Predictions of a model fitted to DFT for real and hypothetical materials (not simulated directly)

When As/Sn site exchange in CoSnAs (P21/c, no. 14) (charge: 0) is calculated with ML-r²SCAN+rVV10, the formation energy of a close antisite pair is 0.88 eV.
We ran ML-r2SCAN on Pd/Ga site exchange in Zr3Pd2Ga4 (C2/m, no. 12) (charge: 0) and found that its formation energy of a close antisite pair is 0.66 eV.
When Al/Te site exchange in Cd4AlPTe4 (F-43m, no. 216) (charge: 0) is calculated with ML-r²SCAN+rVV10, the formation energy of a close antisite pair is 3.62 eV.
We ran ML-r2SCAN on I/N site exchange in C16H14IN3O2 (P1, no. 1) (charge: 0) and found that its formation energy of a close antisite pair is 3.49 eV.
When Na/Cr site exchange in NaSc4CrSi2O12 (C2/c, no. 15) (charge: 0) is calculated with ML-r2SCAN, the formation energy of a close antisite pair is 2.31 eV.
We ran ML-r²SCAN+rVV10 on K/Mg site exchange in KMg2AlTe4 (I-42m, no. 121) (charge: 0) and found that its formation energy of a close antisite pair is 1.66 eV.
We ran ML-r2SCAN on Bi/Zn site exchange in BiZn12 (I4/mmm, no. 139) (charge: 0) and found that its formation energy of a close antisite pair is 1.14 eV.
We ran ML-r2SCAN on Hf/N site exchange in Hf3N2 (R-3c, no. 167) (charge: 0) and found that its formation energy of a close antisite pair is 10.86 eV.
When Fe/W site exchange in Fe4Ir4PtRh3W (F-43m, no. 216) (charge: 0) is calculated with ML-r2SCAN, the formation energy of a close antisite pair is -0.15 eV.
When Ti/Fe site exchange in Ti3Al2Fe2O12 (P21, no. 4) (charge: 0) is calculated with ML-r²SCAN+U, the formation energy of a close antisite pair is -0.16 eV.
We ran ML-r2SCAN on Ni and As on each other's sites in NiPt5As (P4/mmm) (charge: 0) and found that its formation energy of a close antisite pair is 1.01 eV.
When Ga/La site exchange in LaGaO3 (P21/m, no. 11) (charge: 0) is calculated with ML-r2SCAN, the formation energy of a close antisite pair is 3.39 eV.
We ran ML-r2SCAN on Ni/Pd site exchange in NiPdAs (P-62m, no. 189) (charge: 0) and found that its formation energy of a close antisite pair is 0.40 eV.
When Hf and Ca on each other's sites in CaHfO3 (P2/m) (charge: 0) is calculated with ML-r2SCAN, the formation energy of a close antisite pair is 1.21 eV.
We ran ML-r2SCAN on Cr and As on each other's sites in Cr4O3(AsO4)2 (P-1) (charge: 0) and found that its formation energy of a close antisite pair is 2.29 eV.
When Ge/Sc site exchange in Ge2Sc2Te5 (P-3m1, no. 164) (charge: 0) is calculated with ML-r²SCAN+rVV10, the formation energy of a close antisite pair is 0.21 eV.
When Nb/Ca site exchange in Nb2Ca3 (P21/m, no. 11) (charge: 0) is calculated with ML-r2SCAN, the formation energy of a close antisite pair is 1.89 eV.
When Rh/Pd site exchange in Rh7Pd (Fm-3m, no. 225) (charge: 0) is calculated with ML-r2SCAN, the formation energy of a close antisite pair is -0.10 eV.
We ran ML-r²SCAN+rVV10 on Al/In site exchange in InAl7Sb8 (F-43m, no. 216) (charge: 0) and found that its formation energy of a close antisite pair is -0.13 eV.
We ran ML-r²SCAN+rVV10 on Pb/Ag site exchange in Ag2PbTeS2 (Imm2, no. 44) (charge: 0) and found that its formation energy of a close antisite pair is 0.61 eV.
When Mn/K site exchange in K2MnCr2Se6 (C2/m, no. 12) (charge: 0) is calculated with ML-r²SCAN+rVV10, the formation energy of a close antisite pair is 2.29 eV.
We ran ML-r2SCAN on N/C site exchange in C6H14N4O2 (C2/c, no. 15) (charge: 0) and found that its formation energy of a close antisite pair is 0.58 eV.
When Ca/Hf site exchange in CaHfSb2 (R-3m, no. 166) (charge: 0) is calculated with ML-r2SCAN, the formation energy of a close antisite pair is 1.06 eV.
We ran ML-r2SCAN on Bi/Al site exchange in Ca2BiAlO6 (P21/c, no. 14) (charge: 0) and found that its formation energy of a close antisite pair is 1.17 eV.
We ran ML-r2SCAN on Rh and Ba on each other's sites in Ba3MgRhO6 (R-3c) (charge: 0) and found that its formation energy of a close antisite pair is 3.62 eV.
We ran ML-r2SCAN on Mn and Au on each other's sites in MnAu3 (Pm-3m) (charge: 0) and found that its formation energy of a close antisite pair is 0.43 eV.
We ran ML-r2SCAN on Mg/Sb site exchange in MgSbF5 (Pbcm, no. 57) (charge: 0) and found that its formation energy of a close antisite pair is 1.57 eV.
We ran ML-r2SCAN on As and V on each other's sites in V3As2 (P4/m) (charge: 0) and found that its formation energy of a close antisite pair is 4.57 eV.
We ran ML-r2SCAN on Hf/Au site exchange in AuHf2 (Fm-3m, no. 225) (charge: 0) and found that its formation energy of a close antisite pair is 2.55 eV.
When Ag/Cd site exchange in Ag2CdSnS4 (I-42m, no. 121) (charge: 0) is calculated with ML-r²SCAN+rVV10, the formation energy of a close antisite pair is 0.20 eV.
We ran ML-r2SCAN on Mo/Na site exchange in Na3MoO4 (P2/c, no. 13) (charge: 0) and found that its formation energy of a close antisite pair is 3.03 eV.
We ran ML-r2SCAN on Mg/Cu site exchange in Cu2Mg9 (P21/c, no. 14) (charge: 0) and found that its formation energy of a close antisite pair is 0.87 eV.